According to ML-r²SCAN+U, AlZnFeNiO5 (P4/mmm) has an energy offset ΔE to the next same-spin valence band of 0.037 eV. At the ML-DFT (r2SCAN) level, HfAg14Cu (P4/mmm) shows a smallest intraband plasma frequency of 4.53 eV. At the ML-DFT (r2SCAN) level, Ca2Gd(CO3)2F3 (Pbcn) shows a specific heat at constant volume at 298 K of 0.584 J/(g K). At the ML-DFT (r2SCAN) level, Pt2GeAl (P21/m) shows a net magnetic moment μ of 0.000 μB per atom. At the ML-DFT (r2SCAN) level, Zr3InRh6Au4 (Fm-3m) shows an interband part of Im ε(ω) at a photon energy of 1.5 eV of 25.6. At the ML-r²SCAN and HSE06 level, K3Np4O12 (P1) shows a frequency of the highest polar LO mode of 804 cm^-1. According to ML-r²SCAN+U, Sr3MnSn2O9 (P-3m1) (at 300 kelvin) has a volumetric specific heat at constant volume of 2.65 MJ/(m³ K). According to ML-DFT (r2SCAN), ThRhSn (P-62m) has a Debye characteristic temperature of 260 K.